Surrogate-model predictions

[ML-HSE06] wurtzite GaN, 1NN complex of substitutional As on the N site with Cr at an interstitial site: binding energy associated with As_N(0) + Cr_i(+2) → As_N–Cr_i(+2) = 0.43 eV
[ML-predicted HSE06] diamond cubic Si (Fd-3m), one Cr atom in place of a host Si atom and an interstitial O atom side by side: complex binding energy for total charge +1 = 0.38 eV